Surrogate-model predictions

estimated r²SCAN+rVV10 gives P6/mmm SrAg5(10-10) on Cmcm ZrSi2(010) a work of separation of 2.29 J/m².
estimated r²SCAN+rVV10 gives P4/mmm NbRu(101) on P63/mmc CuScO2(10-10) (remark: this method failed a lab check: work of separation) a work of separation of 1.87 J/m².
estimated r²SCAN+rVV10 predicts that Sc (0001)/IrO2 (101) (remark: this method has passed no lab check, and failed one on pairs that react) has a work of separation of 6.74 J/m².
estimated r²SCAN+rVV10 predicts that P-31m CaSb2O6(10-12) on I-42d CaGeN2(001) has a work of separation of 2.5 J/m².
estimated r²SCAN+rVV10 gives an YSi (010)/Ti2O3 (0001) stack a work of separation of 2.16 J/m².
estimated r²SCAN+rVV10 predicts that a LaNi2 (100)/Sm (0001) stack has a work of separation of 2.38 J/m².
estimated r²SCAN+rVV10 gives a NbSe2 (0001)/MgRh2O4 (111) stack (remark: this method failed a lab check: work of separation) a work of separation of 1.51 J/m².
estimated r²SCAN+rVV10 gives a Li2CeP2 (0001)/BaCu2Se2 (101) stack a work of separation of 0.64 J/m².
estimated r²SCAN+rVV10 gives a Ni3S2 (21-31)/TaMoN (001) stack a work of separation of 1.39 J/m².
estimated r²SCAN+rVV10 predicts that a NbBO4 (110)/CaGe2O5 (100) stack has a work of separation of 1.02 J/m².
estimated r²SCAN+rVV10 predicts that I4/mmm TaNi2(110) on C2/m As2Te3(001) (remark: this method failed a lab check: work of separation) has a work of separation of 2.46 J/m².
estimated r²SCAN+rVV10 predicts that a NbRh3 (110)/TmAu (110) stack has a work of separation of 3.81 J/m².
estimated r²SCAN+rVV10 gives a Ca2GeO4 (101)/Li2S (111) stack a work of separation of 1.28 J/m².
estimated r²SCAN+rVV10 gives a NbAs (101)/YSF (0001) stack (remark: this method failed a lab check: work of separation) a work of separation of 1 J/m².
estimated r²SCAN+rVV10 predicts that Nb (110)/rutile-type SiO2 (110) (remark: this method failed a lab check: a work of adhesion's change between two substrates) has a work of separation of 1.76 J/m².
estimated r²SCAN+rVV10 predicts that a Ta3AlC2 (0001)/Ge2As2Te5 (0001) stack (remark: this method failed a lab check: work of separation) has a work of separation of 1.99 J/m².
estimated r²SCAN+rVV10 predicts that a MoSi2 (110)/BiI3 (0001) stack (remark: this method failed a lab check: work of separation) has a work of separation of 1.06 J/m².
estimated r²SCAN+rVV10 gives an AlInAs2 (100) [zincblende (110)]/LiZnN (110) stack a work of separation of 1.14 J/m².
estimated r²SCAN+rVV10 predicts that Tl (0001)/GaPO4 (01−12) (remark: this method failed a lab check: a work of adhesion's change between two substrates) has a work of separation of 0.34 J/m².
estimated r²SCAN+rVV10 predicts that a Pd4Se (100)/ZrB2 (11-20) stack has a work of separation of 4.39 J/m².
estimated r²SCAN+rVV10 predicts that Fm-3m Co2MnSi(110) on P63/mmc BN(0001) (remark: this method failed a lab check: work of separation) has a work of separation of 0.42 J/m².
estimated r²SCAN+rVV10 predicts that an Y2BiO2 (001)/SrMg (100) stack has a work of separation of 1.93 J/m².
estimated r²SCAN+rVV10 gives a Zr5Al3C (0001)/Sr2PdO3 (001) stack (remark: this method failed a lab check: work of separation) a work of separation of 1.84 J/m².
estimated r²SCAN+rVV10 gives an InTe (111)/TaC (100) stack a work of separation of 0.96 J/m².